ML estimates for possibly hypothetical materials (not simulated directly).

We ran ML-r2SCAN+rVV10 on 1L SnSe in contact with PdTe2 and found that its unrelaxed work of adhesion is 0.43 J/m².

We ran ML-r2SCAN+rVV10 on 1L SnS2 in contact with Ru(11-20) and found that its unrelaxed work of adhesion is 7.41 J/m².

When 1L PdS2 in contact with graphite is calculated with ML-r2SCAN+rVV10, the unrelaxed work of adhesion is 0.31 J/m².

When 1L antimonene in contact with Au(111) is calculated with ML-r2SCAN+rVV10, the unrelaxed work of adhesion is 0.95 J/m².

We ran ML-r2SCAN+rVV10 on 1L InSe in contact with Cr(110) and found that its unrelaxed work of adhesion is 4.02 J/m².

When monolayer MoS2 on graphite is calculated with ML-r2SCAN+rVV10, the unrelaxed work of adhesion is 0.34 J/m².

We ran ML-r2SCAN+rVV10 on 1L phosphorene in contact with RuAl(110) and found that its unrelaxed work of adhesion is 3.83 J/m².

We ran ML-r2SCAN+rVV10 on monolayer SnS2 on HfN(100) and found that its unrelaxed work of adhesion is 3.77 J/m².